Estimates for ideal, clean interfaces

{"formula": "Al (100) (Fm-3m)/Re (10-11) (P6₃/mmc)", "xc": "surrogate r2SCAN+rVV10", "work of separation [J/m²]": 4.7}
{"formula": "Cmcm NbB(111) on P63/mmc Hf(0001)", "xc": "surrogate r2SCAN+rVV10", "work of separation [J/m²]": 4.8}
{"formula": "SrHfO₃ (001) (Pnma)/PbTiO₃ (110) (Pm-3m)", "xc": "surrogate r2SCAN+rVV10", "work of separation [J/m²]": 2.9}
{"formula": "Fm-3m NaI(110) on Fm-3m PbTe(110)", "xc": "surrogate r2SCAN+rVV10", "work of separation [J/m²]": 0.6}
{"formula": "interface between Ir (111) and ZrSi₂ (001)", "xc": "surrogate r2SCAN+rVV10", "remark": "this method has passed no lab check, and failed one on pairs that react", "work of separation [J/m²]": 4.3}
{"formula": "LiF (100) (Fm-3m)/In₄Se₃ (010) (Pnnm)", "xc": "surrogate r2SCAN+rVV10", "work of separation [J/m²]": 0.2}
{"formula": "Pt (111) (Fm-3m)/Ti₃AlN (111) (Pm-3m)", "xc": "surrogate r2SCAN+rVV10", "work of separation [J/m²]": 5.9}
{"formula": "TaN (100) (Fm-3m)/AgAlTe₂ (110) (I-42d)", "xc": "surrogate r2SCAN+rVV10", "remark": "this method failed a lab check: work of separation", "work of separation [J/m²]": 1}
{"formula": "ZnSe₂ (100) (Pa-3)/SrS₂ (001) (I4/mcm)", "xc": "surrogate r2SCAN+rVV10", "work of separation [J/m²]": 0.6}
{"formula": "CaF₂ (110) (Fm-3m)/Bi₂GeO₅ (100) (Cmc2₁)", "xc": "surrogate r2SCAN+rVV10", "work of separation [J/m²]": 0.9}
{"formula": "IrO₂ (110) (P4₂/mnm)/MgB₄ (101) (Pnma)", "xc": "surrogate r2SCAN+rVV10", "remark": "this method failed a lab check: work of separation", "work of separation [J/m²]": 3.4}
{"formula": "In (101) (I4/mmm)/Zr₃Te (101) (I-4)", "xc": "surrogate r2SCAN+rVV10", "work of separation [J/m²]": 2}